Machine-learning estimates, not calculations

N(i) diffusion in rhombohedral LaAlO3 in No. 167 (q=+5) was studied in ML-r2SCAN meta-GGA, where its migration barrier equals 2.14 eV.
The Na interstitial next to a substitutional Se impurity at the O site (Na(i)–Se(O)) in alpha-Al2O3 was studied in surrogate HSE06 hybrid DFT (remark: shallow levels aren't counted), where its (2+/3+) thermodynamic transition level below the conduction band edge equals 7.12 eV.
A substitutional Te impurity at the Si site next to a substitutional As impurity at the Si site (TeSi–AsSi) in 4H-SiC was studied in surrogate HSE06 hybrid DFT, where its binding energy (isolated defects minus complex) for neutral pair from neutral constituents equals 0.21 eV.
A substitutional Si impurity at the Ga site next to a substitutional Ca impurity at the Ga site (SiGa–CaGa) in InGaZnO4 in No. 10 (an ordered alloy) was studied in ML-estimated HSE06 hybrid DFT (remark: shallow levels aren't counted), where its (0/+) thermodynamic transition level above the valence band edge equals 0.32 eV.
The Cu interstitial next to the Cr interstitial (Cu(i)–Cr(i)) in hexagonal La2O3 in No. 164 was studied in ML-HSE06 hybrid DFT (remark: shallow levels aren't counted), where its (3+/4+) thermodynamic transition level above the valence band edge equals 1.71 eV.
Within surrogate HSE06 hybrid DFT, Y on Hf's site next to interstitial Li in monoclinic HfO2 in P21/c is found to have a binding energy (isolated defects minus complex) for Y(Hf)⁻ + Li(i)⁺ ⇌ (Y(Hf)–Li(i))⁰ of 0.32 eV.
Within estimated HSE06 hybrid DFT, the Be interstitial next to a substitutional O impurity at the N site (Be(i)–O(N)) in h-BN in No. 194 (remark: shallow levels aren't counted) is found to have a (0/+) thermodynamic transition level below the conduction band edge of 0.78 eV.
A substitutional Sr impurity at the Si site next to a Si-on-N antisite (SrSi–SiN) in β-Si3N4 was studied in ML-HSE06 hybrid DFT, where its binding energy (isolated defects minus complex) for Si(N)⁻ + Sr(Si)²⁻ ⇌ (Si(N)–Sr(Si))³⁻ equals -0.63 eV.
Within ML-estimated HSE06 hybrid DFT, a Ti vacancy defect next to a substitutional C impurity at the Ti site (VTi–CTi) in tetragonal SrTiO3 is found to have a binding energy (isolated defects minus complex) for Fermi level at the host's own trapped hole's level of 0.64 eV.
A substitutional Ti impurity at the Ga site next to a substitutional Ba impurity at the Ga site (TiGa–BaGa) in zinc-blende GaAs in No. 216 was studied in estimated HSE06 hybrid DFT, where its binding energy (isolated defects minus complex) for Ba(Ga)⁰ + Ti(Ga)⁺ ⇌ (Ba(Ga)–Ti(Ga))⁺ equals 0.3 eV.
Within ML-predicted HSE06 hybrid DFT, the Li interstitial next to the Cu interstitial (Li(i)–Cu(i)) in beta-Ga2O3 is found to have a binding energy (isolated defects minus complex) for neutral pair from neutral constituents of 0.93 eV.
Interstitial vanadium diffusion in cuprite Cu2O in No. 224 (q=+1) was studied in estimated HSE06 hybrid DFT, where its migration barrier equals 0.74 eV.